Estimates, from a fitted model

For each compound: ML-estimated high-frequency dielectric constant; ML-estimated zero-frequency dielectric constant; ML-estimated Debye temperature θ_D [kelvin]; ML-estimated band gap [eV]; ML-estimated enthalpy of formation [eV per atom]
Mn0.2Cd0.8Br2 3.96 8.7 147 4.02 -1.1
Mg4As2O 7.4 17.5 445 1.71 -1.4
Yb2BeS4 5.4 12.6 285 2.50 -1.9
ErHfS3 (No. 62) 7.9 18.9 281 1.30 -2.0
NiO0.75Se0.25 7.6 13.9 411 1.75 -1.0
HgS0.97Se0.03 8.0 21.0 148 1.33 -0.26
SnRu4P12 17.6 25.2 568 0.54 -0.52
ZrCO4 3.86 12.2 618 6.08 -2.7
V2CoSe5 16.1 17.9 232 0.39 -0.69
Ga2Mg2S3Se2 5.6 9.8 275 2.86 -1.3
Cs3Ca2Br7 2.75 6.8 146 6.42 -2.3
TlAlS2 6.0 25.1 200 2.74 -1.0
Hf0.01Pd0.99Se2 14.7 18.5 198 0.58 -0.29
CuRuO4 12.9 20.7 421 0.32 -0.8
As3Cd2EuNa3 11.0 17.9 225 0.67 -0.67
Eu2Co7BiO15 7.6 20.1 435 0.96 -1.8